crystal  method  remark  electron barrier from the first layer into the second [eV]
LaY0.75Al0.25O3/KTaO3 heterostructure, coherently strained to (001)-oriented Ca0.5Pb0.5Zr0.5Hf0.5O3  an ML model of a dielectric-dependent hybrid with spin–orbit coupling  this method failed a lab check  -3.03
PbGe0.5Hf0.5O3/PbTi0.75Sn0.25O3 heterostructure, coherently strained to (001)-oriented PrScO3  an ML model of a dielectric-dependent hybrid with spin–orbit coupling  this method failed a lab check  -0.61
SrHf0.25Sn0.75O3/BaSn0.5Ti0.5O3 on PbHfO3(001)  an ML model of a dielectric-dependent hybrid with spin–orbit coupling  this method failed a lab check  -0.11
SrTi0.25Hf0.75O3/Pb0.5Ba0.5ZrO3 heterostructure, coherently strained to (001)-oriented BiScO3  an ML model of a dielectric-dependent hybrid with spin–orbit coupling  this method failed a lab check  0.08
AgNbO3/BiLuO3 heterostructure, coherently strained to (001)-oriented Ba0.5Sr0.5TiO3  an ML model of a dielectric-dependent hybrid with spin–orbit coupling  this method failed a lab check  1.74
β-Al0.25In0.25Ga1.5O3/β-Ga1.25Al0.75O3 heterostructure, coherently strained to (−201)-oriented β-In0.5Ga1.5O3  an ML model of a dielectric-dependent hybrid with spin–orbit coupling  this method failed a lab check  0.37
PbGe0.5Hf0.5O3/KNbO3 heterostructure, coherently strained to (001)-oriented LaScO3  an ML model of a dielectric-dependent hybrid with spin–orbit coupling  this method failed a lab check  -1.05
Ca0.5Sr0.5SnO3/CaTi0.25Zr0.75O3 heterostructure, coherently strained to (001)-oriented GdScO3  an ML model of a dielectric-dependent hybrid with spin–orbit coupling  this method failed a lab check  0.66
AgTa0.75Nb0.25O3/La0.5Y0.5GaO3 on Ba0.5Ca0.5ZrO3(001)  an ML model of a dielectric-dependent hybrid with spin–orbit coupling  this method failed a lab check  1.76
BaTiO3/LaLu0.5Al0.5O3 heterostructure, coherently strained to (001)-oriented Sr0.5Ca0.5TiO3  an ML model of a dielectric-dependent hybrid with spin–orbit coupling  this method failed a lab check  3.36
LaY0.25Sc0.75O3/LaIn0.5Sc0.5O3 heterostructure, coherently strained to (001)-oriented SrTiO3  an ML model of a dielectric-dependent hybrid with spin–orbit coupling  this method failed a lab check  0.17
KNb0.5Ta0.5O3/PbTiO3 heterostructure, coherently strained to (001)-oriented LaInO3  an ML model of a dielectric-dependent hybrid with spin–orbit coupling  this method failed a lab check  0.07